Rough figures, taken from calculations and perturbed at random

Task: estimate the approximate HSE06 result for the (Ga_Zr + v_O) complex in m-ZrO2.
Answer: association energy for (Ga_Zr-v_O)^• formed from Ga_Zr′ + v_O^•• (positive if bound) 1.21 eV

Task: estimate the approximate HSE06 result for Ge on Si's site next to interstitial Li in diamond cubic Si (Fd-3m).
Answer: association energy for E_F at the CBM (positive if bound) 0.09 eV

Q: What does approximate HSE06 give for interstitial Au diffusion in ordered zinc-blende SiGe (F-43m, #216) (q=+1)?
A: The migration energy (E_m) for three-dimensional transport is 0.36 eV.

Q: What does approximate HSE06 give for the (O_As + Sn_Ga) complex in zinc-blende GaAs (F-43m, #216) (remark: the host may rearrange around O_As(-1))?
A: The association energy for (O_As-Sn_Ga)^× formed from O_As′ + Sn_Ga^• (positive if bound) is 1.55 eV.